At the ML model of a dielectric-dependent hybrid + spin-orbit coupling level, a PbHfO3/Ca0.5Sr0.5HfO3 heterostructure (substrate: SrSnO3(001)) (remark: this method failed a lab check) shows a valence band step from the second layer to the first layer of 1.3 eV. According to an ML model of a dielectric-dependent hybrid + spin-orbit coupling, a Ba0.5Ca0.5Hf0.25Sn0.75O3/SrSn0.5Zr0.5O3 heterostructure (substrate: BaTiO3(001)) (remark: this method failed a lab check) has a valence band step from the second layer to the first layer of 0.0 eV.